A fitted model's guesses for materials that may not exist:

According to ML-GW (G0W0 from r2SCAN), Ca2ZrVO6 (space group P21/c) has an estimated band gap of 1.4 eV. At the ML-r2SCAN meta-GGA level, Ba2PdGe (space group P21/m) shows an E_f of -0.6 eV per atom. According to ML-r2SCAN meta-GGA, Al0.68Si0.23Mg0.09O1.57 glass (remark: a learned potential made the glass) has a formation energy E_f of -3.1 eV per atom. At the ML-HSE06 hybrid DFT level, La7TbBi7AtO32 (space group P1) (remark: 4f levels left out) shows an estimated band gap of 1.6 eV. At the ML-r2SCAN meta-GGA level, SrAu2ZnSn (space group I-4m2) shows a shear modulus G of 17 GPa. According to ML-r2SCAN meta-GGA, Hf4ScNbGa2Fe2 (space group P-6m2) has a ħω_p of 2.7 eV. At the ML-r2SCAN+U+rVV10 level, Ba3SrZr8Ni4O24 (space group P21/c) shows a bulk modulus K of 157 GPa. At the ML-r2SCAN with HSE06 band edges level, the interface between nickel diarsenide and silicon(110), with interfacial Sb (remark: this method failed a lab check) shows an electron Schottky barrier of 0.4 eV. According to an ML model of the study of adsorption in HSE06 (starting from r2SCAN's structures), the (0001) surface of MoSbS4 (space group P3) has a HSE06-calculated sulfur adsorption energy ΔE_S of 1.4 eV. According to ML-r2SCAN meta-GGA, the (100) surface of FrHgGe2Cl6 (space group Pa-3) has an ionization energy of 6.5 eV. At the ML-r2SCAN+U level, Ba2PdIrO6 (space group C2/m) (remark: without LO-TO splitting) shows a highest-frequency Γ mode without LO–TO splitting of 720 cm-1. According to ML-r2SCAN meta-GGA, Na2NiO3 (space group Fddd) has an orientation-averaged linear expansion coefficient α(300 K) of 13 ppm/°C. At the ML-r2SCAN+rVV10 level, the (100) surface of LiW2O4I2Cl3 (space group C2/c) shows a γ_surf of 0.1 J m⁻². According to ML-r2SCAN with HSE06 band edges, the interface between NbIr3 and gallium nitride (0001) (remark: this method failed a lab check) has an electron Schottky barrier of 1.6 eV. At the ML-r2SCAN+rVV10 level, As62Sb38 glass (remark: a learned potential made the glass) shows a Young's modulus of 32 GPa. According to ML-r2SCAN+rVV10 with HSE06 band edges, a film of monoclinic hafnium triselenide (001) on cubic strontium telluride (100) has a VBO (HfSe3 − SrTe) of -0.7 eV. According to ML-r2SCAN with HSE06 band edges, nitrogen incorporated on the oxygen sublattice (N_O) in BiVO4 (space group I41/amd) (in the growth that favours it most) (remark: further charges may be stable) has a midgap formation energy of 2.8 eV. At the ML-r2SCAN+rVV10 level, CsLiBrCl (space group P4/nmm) shows a CBM effective mass of 0.4 m0. At the ML-r2SCAN with HSE06's shift level, B0.7Ca0.18Al0.12O1.41 glass (remark: a learned potential made the glass; this method failed a lab check) shows an estimated Tauc gap of 7.1 eV. At the ML-r2SCAN meta-GGA level, SrAgAuSn2 (space group I-4m2) shows an estimated band gap of 0.0 eV. According to ML-r2SCAN+rVV10, cubic silver chloride (100) on a zinc-blende zinc telluride (110) substrate (remark: this method failed a lab check) has an ideal work of separation (W_sep) of 0.5 J m⁻². According to an ML model of a dielectric-dependent hybrid with spin–orbit coupling, the lanthanum indate–strontium zirconate heterointerface on a (001) La0.5Bi0.5In0.5Y0.5O3 substrate (remark: this method failed a lab check) has a CBO (SrZrO3 − LaInO3) of 0.5 eV. According to ML-r2SCAN+rVV10, orthorhombic disilicon dinitride oxide (100) on a perovskite gadolinium scandate (100) substrate (remark: this method failed a lab check) has an ideal work of separation (W_sep) of 3.6 J m⁻². At the ML-r2SCAN+rVV10 level, a cerium(111)/B-terminated titanium diboride (0001) (aluminium diboride type) stack (remark: this method failed a lab check) shows a separation work of 5.2 J m⁻². According to ML-r2SCAN+rVV10, a tungsten(110)/dinickel silicide (100) (Co2Si type) stack (remark: this method failed a lab check) has a separation work of 4.7 J m⁻². At the ML-r2SCAN meta-GGA level, TiCu4Mg (space group F-43m) shows a ħω_p of 2.9 eV. According to ML-r2SCAN meta-GGA, Eu8In3 (space group P-1) has a bulk modulus K of 23 GPa. At the ML-r2SCAN meta-GGA level, a Be2FeB15As3S6(101) slab (space group P4mm) shows a γ_surf of 1.3 J m⁻². According to ML-r2SCAN+U, Li2Zr(VO4)2 (space group P21/c) has a CBM effective mass of 5 m0. According to ML-r2SCAN+U, the (101) surface of NiV2O6 (space group P42/mnm) (from the bulk band edges) has an ionization energy of 7.2 eV. According to ML-r2SCAN meta-GGA, SrAu4Al2 (space group I4/mmm) has an E_f of -0.6 eV per atom. At the ML-RPBE level, a MnCrSi8Ni2(100) slab (space group Pm-3m) shows an adsorption energy of CO calculated with the RPBE functional of -1.0 eV.